ordered Cd0.5Zn0.5S in R32 / ML-r2SCAN+rVV10 / bulk elastic modulus: 57 GPa
Si0.82Ta0.18O1.849N0.161 glass / ML-r²SCAN (remark: a learned potential made the glass) / formation energy E_f: -2.7 eV atom⁻¹
TaO(NO3)3 in P21/c, (001) surface / ML-r2SCAN+rVV10 / surface formation energy: 0.2 J/m2
MgCo3P2 in Pmmn / ML-r²SCAN / formation energy per atom: -0.5 eV atom⁻¹
Y3Sb2Ti in P3m1 / ML-r²SCAN / electron-phonon resistivity at 300 K: 105 μΩ cm
Al0.375Ga0.625N/In0.0625Al0.9375N on GaN(0001) / ML-HSE06+SOC (remark: this method failed a lab check) / conduction band offset ΔEc (positive if lower in the first layer): 0.6 eV
Ge0.9375Si0.0625/Ge0.6875Si0.3125, strained to Si (001) / ML-HSE06+SOC (remark: this method failed a lab check) / valence band offset ΔEv (positive if lower in the second layer): 0.3 eV
stack with a mixed oxide of rubidium (75%) and aluminum (25%) between amorphous SiO2 and amorphous HfO2 / ML-r²SCAN (remark: a learned potential made the glass; this method failed a lab check; the HfO2 is largely crystalline) / Vt shift: -1.63 V
osmium(0001) on top of Zr-terminated orthorhombic perovskite-structured calcium zirconate (010) / ML-r2SCAN+rVV10 with HSE06 band edges / n-type Schottky barrier height: 2.5 eV
lutetium nitride (100) (Fm-3m)/barium trisulfide (101) (P-42_1m) / ML-r2SCAN+rVV10 with HSE06 band edges / valence band offset ΔEv (positive if lower in the substrate): 1.2 eV
59ZrO2–23BaO–18ZnO glass (mol%) / ML-r2SCAN+rVV10 (remark: a learned potential made the glass) / ΔEf: -3.3 eV atom⁻¹
Y2ZrO5 in Pnma / ML-HSE06 / electronic dielectric constant: 4.2
LiYBi in P2_1/m / ML-r2SCAN, quasi-harmonic to first order / αV/3 at 300 K (r2SCAN): 17 ppm/°C
Zr4Ta3Fe3Ni2 in P63/mmc / ML-r²SCAN / formation energy per atom: -0.2 eV atom⁻¹
Cs2BaSr2Mg12Tl4 in P4_2/mnm / ML-r²SCAN / formation energy per atom: -0.2 eV atom⁻¹
YSc3Pt in P21/m / ML-r²SCAN / formation energy per atom: -0.5 eV atom⁻¹
amorphous As16Ge12Si10Se54S8 / an ML model of a learned potential / density ρ: 3.6 g/cm^3
lanthanum (La) in P6_3/mmc, dilute Ge solute / ML-r²SCAN / enthalpy of dissolution of the solute from its elemental form: -1.4 eV
Zr0.3Ge0.7O2 on top of molybdenum diselenide monolayer / ML-r2SCAN with hybrid band edges (remark: a learned potential made the glass; this method failed a lab check) / electron barrier height: 0.7 eV
crystalline NiTc gate electrode on zirconia / ML-r²SCAN (remark: a learned potential made the glass) / work of separation W_sep without relaxation: 2.2 J/m2
tin (Sn) in Fd-3m, dilute La solute / ML-r²SCAN / enthalpy of dissolution of the solute from its elemental form: -0.4 eV
strontium titanate/Bi0.5La0.5GaO3, strained to CaTiO3 (001) / an ML model of a dielectric-dependent hybrid+SOC (remark: this method failed a lab check) / conduction band offset ΔEc (positive if lower in the first layer): 1.1 eV
Ba3VO5 in P4/ncc, at 300 K / ML-r²SCAN / lattice contribution to thermal conductivity in the isotopically pure limit: 1.1 W/(m·K)
Sn2(CN2)3 in R-3c, C and Sn on each other's sites, charge: 0 / ML-r²SCAN / site-exchange energy for two neighboring atoms: 3.9 eV